# Estimates from a network trained on simulations (not calculations)

| crystal | space group | theory | rigidity modulus [GPa] |
|---|---|---|---|
| KPaAs2 | R-3m | ML-r²SCAN+rVV10 | 25.5 |
| Li4Ce2MgZr2 | R32 | ML-r²SCAN | 17.4 |
| Cu<sub>2</sub>Mg<sub>3</sub>Ru<sub>4</sub>O<sub>16</sub> | P1, triclinic | ML-r²SCAN | 63 |
| Pd<sub>8</sub>IrCo<sub>7</sub>Y<sub>8</sub> | R-3m, rhombohedral | ML-r²SCAN | 41.2 |